Estimates for ideal, clean interfaces

ML-r²SCAN+rVV10 gives C2/m TaAs2(20-1) on P63/mmc Dy(10-11) a work of interfacial separation of 3.16 J/m2.